{"formula": "K2Li14Pt3O14", "sg": "Immm", "xc": "ML-r²SCAN", "vibrational free energy (298 K) [meV/atom]": 52}
{"formula": "Y3Cr3B15W2O42", "sg": "P2", "xc": "ML-r²SCAN", "vibrational free energy (298 K) [meV/atom]": 87}
{"formula": "Bi24Ga7AsO48", "sg": "I-42m", "xc": "ML-r²SCAN", "vibrational free energy (298 K) [meV/atom]": 9}
{"formula": "Li4TeS5", "sg": "I4/m", "xc": "ML-r²SCAN", "vibrational free energy (298 K) [meV/atom]": -3}
{"formula": "Na4Ca2Al2Co4GeAs4", "sg": "C2/c", "xc": "ML-r²SCAN", "vibrational free energy (298 K) [meV/atom]": -16}
{"formula": "Hf2SrPt4Sb4", "sg": "I-42m", "xc": "ML-r²SCAN", "vibrational free energy (298 K) [meV/atom]": -43}
{"formula": "Ag2HgSnSe2O2", "sg": "Fmm2", "xc": "ML-r²SCAN+rVV10", "vibrational free energy (298 K) [meV/atom]": -41}
{"formula": "SrCaF4", "sg": "Cmc2_1", "xc": "ML-r²SCAN", "vibrational free energy (298 K) [meV/atom]": 3}
{"formula": "KNa2Sb", "sg": "Fm-3m", "xc": "ML-r²SCAN+rVV10", "vibrational free energy (298 K) [meV/atom]": -51}
{"formula": "MgHgS2", "sg": "Cm", "xc": "ML-r²SCAN", "vibrational free energy (298 K) [meV/atom]": -24}
{"formula": "MgNi2Cl6", "sg": "P-31m", "xc": "ML-r²SCAN+U", "vibrational free energy (298 K) [meV/atom]": -10}
{"formula": "CsRb2Br3O9", "sg": "P2_1", "xc": "ML-r²SCAN", "vibrational free energy (298 K) [meV/atom]": -1}
{"formula": "Ca2Cr3O8", "sg": "P-1", "xc": "ML-r²SCAN+U", "vibrational free energy (298 K) [meV/atom]": 51}
{"formula": "Li2Y4MgFeS9", "sg": "P-1", "xc": "ML-r²SCAN", "vibrational free energy (298 K) [meV/atom]": -5}
{"formula": "Be2TiO4", "sg": "Cm", "xc": "ML-r²SCAN", "vibrational free energy (298 K) [meV/atom]": 84}
{"formula": "AsTaTe2", "sg": "P-6m2", "xc": "ML-r²SCAN", "vibrational free energy (298 K) [meV/atom]": -41}
{"formula": "AuLiCr4S8", "sg": "F-43m", "xc": "ML-r²SCAN", "vibrational free energy (298 K) [meV/atom]": 7}
{"formula": "BaGa4O7", "sg": "Pmn2_1", "xc": "ML-r²SCAN", "vibrational free energy (298 K) [meV/atom]": 32}
{"formula": "KCd(CO3)F", "sg": "P-6c2", "xc": "ML-r²SCAN+U", "vibrational free energy (298 K) [meV/atom]": 37}
{"formula": "H2SeO4", "sg": "P212121", "xc": "ML-r²SCAN+rVV10", "vibrational free energy (298 K) [meV/atom]": 115}
{"formula": "CaMg2Cr3SiO14", "sg": "P312", "xc": "ML-r²SCAN", "vibrational free energy (298 K) [meV/atom]": 57}
{"formula": "YAu2In", "sg": "Pmn2_1", "xc": "ML-r²SCAN", "vibrational free energy (298 K) [meV/atom]": -70}
{"formula": "LuSCl", "sg": "R-3m", "xc": "ML-r²SCAN", "vibrational free energy (298 K) [meV/atom]": -21}
{"formula": "Pb4TeSe5", "sg": "I4/m", "xc": "ML-r²SCAN", "vibrational free energy (298 K) [meV/atom]": -78}